| Compound | Method | Remark | Threshold-voltage change (ΔV_TH) [V] |
|---|---|---|---|
| amorphous SiO2/HfO2 with an oxide layer of 75% Ga and 25% Th | ML-DFT (r2SCAN) | a learned potential made the glass; this method failed a lab check; the HfO2 is largely crystalline | 0.017 |
| amorphous SiO2/HfO2 with an oxide layer of 50% Tm and 50% Rb | ML-DFT (r2SCAN) | a learned potential made the glass; this method failed a lab check; the HfO2 is largely crystalline | -1.151 |
| amorphous SiO2/HfO2 with a mixed-oxide dipole layer (75% Ta, 25% Sc) | ML-DFT (r2SCAN) | a learned potential made the glass; this method failed a lab check; the HfO2 is largely crystalline | -0.119 |
| amorphous SiO2/HfO2 with a mixed-oxide dipole layer (50% Ge, 50% Y) | ML-DFT (r2SCAN) | a learned potential made the glass; this method failed a lab check; the HfO2 is largely crystalline | -0.190 |
| amorphous SiO2/HfO2 with an oxide layer of 75% Lu and 25% P | ML-DFT (r2SCAN) | a learned potential made the glass; this method failed a lab check; the HfO2 is largely crystalline | -0.247 |
| amorphous SiO2/HfO2 with a mixed-oxide dipole layer (50% Al, 50% In) | ML-DFT (r2SCAN) | a learned potential made the glass; this method failed a lab check; the HfO2 is largely crystalline | -0.015 |
| amorphous SiO2/HfO2 with a mixed-oxide dipole layer (75% Lu, 25% Ga) | ML-DFT (r2SCAN) | a learned potential made the glass; this method failed a lab check; the HfO2 is largely crystalline | -0.171 |
| amorphous SiO2/HfO2 with an oxide layer of 75% Li and 25% Ge | ML-DFT (r2SCAN) | a learned potential made the glass; this method failed a lab check; the HfO2 is largely crystalline | -0.713 |
| amorphous SiO2/HfO2 with a mixed-oxide dipole layer (75% Cs, 25% Sm) | ML-DFT (r2SCAN) | a learned potential made the glass; this method failed a lab check; the HfO2 is largely crystalline | -1.802 |
| amorphous SiO2/HfO2 with a mixed-oxide dipole layer (75% V, 25% Rb) | ML-DFT (r2SCAN) | a learned potential made the glass; this method failed a lab check; the HfO2 is largely crystalline | -0.885 |
| amorphous SiO2/HfO2 gate stack with 3.6×10¹⁴ cations/cm² in its SeO_x dipole layer | ML-DFT (r2SCAN) | a learned potential made the glass; this method failed a lab check; the HfO2 is largely crystalline | -0.820 |
| amorphous SiO2/HfO2 interface modified by a layer of samarium oxide | ML-DFT (r2SCAN) | a learned potential made the glass; this method failed a lab check; the HfO2 is largely crystalline | -0.492 |
| amorphous SiO2/HfO2 with a mixed-oxide dipole layer (75% Ti, 25% Na) | ML-DFT (r2SCAN) | a learned potential made the glass; this method failed a lab check; the HfO2 is largely crystalline | -0.597 |
| amorphous SiO2/HfO2 with an oxide layer of 50% Sc and 50% V | ML-DFT (r2SCAN) | a learned potential made the glass; this method failed a lab check; the HfO2 is largely crystalline | -0.157 |
| amorphous SiO2/HfO2 with a mixed-oxide dipole layer (75% Gd, 25% Ba) | ML-DFT (r2SCAN) | a learned potential made the glass; this method failed a lab check; the HfO2 is largely crystalline | -0.748 |
| (Tm,Sr)O_x-inserted amorphous SiO2/HfO2 at a cation dose of 10.9×10¹⁴ cm⁻² (50% Tm, 50% Sr) | ML-DFT (r2SCAN) | a learned potential made the glass; this method failed a lab check; the HfO2 is largely crystalline | -0.763 |
| (Ac,Ce)O_x-inserted amorphous SiO2/HfO2 at a cation dose of 10.9×10¹⁴ cm⁻² (50% Ac, 50% Ce) | ML-DFT (r2SCAN) | a learned potential made the glass; this method failed a lab check; the HfO2 is largely crystalline | -0.540 |
| amorphous SiO2/HfO2 with an oxide layer of 50% Tm and 50% Pr | ML-DFT (r2SCAN) | a learned potential made the glass; this method failed a lab check; the HfO2 is largely crystalline | -0.440 |
| amorphous SiO2/HfO2 with an oxide layer of Ti, at 3.6×10¹⁴ cations/cm² | ML-DFT (r2SCAN) | a learned potential made the glass; this method failed a lab check; the HfO2 is largely crystalline | -0.090 |
| amorphous SiO2/HfO2 with a mixed-oxide dipole layer (75% P, 25% Ac) | ML-DFT (r2SCAN) | a learned potential made the glass; this method failed a lab check; the HfO2 is largely crystalline | -0.536 |
| amorphous SiO2/HfO2 with an oxide layer of 75% Sm and 25% Be | ML-DFT (r2SCAN) | a learned potential made the glass; this method failed a lab check; the HfO2 is largely crystalline | -0.399 |
| amorphous SiO2/HfO2 with an oxide layer of 50% Ra and 50% Mg | ML-DFT (r2SCAN) | a learned potential made the glass; this method failed a lab check; the HfO2 is largely crystalline | -0.813 |
| (Ta,Tl)O_x-inserted amorphous SiO2/HfO2 at a cation dose of 3.6×10¹⁴ cm⁻² (50% Ta, 50% Tl) | ML-DFT (r2SCAN) | a learned potential made the glass; this method failed a lab check; the HfO2 is largely crystalline | -0.667 |
| amorphous SiO2/HfO2 gate stack with 10.9×10¹⁴ cations/cm² in its AlO_x dipole layer | ML-DFT (r2SCAN) | a learned potential made the glass; this method failed a lab check; the HfO2 is largely crystalline | 0.200 |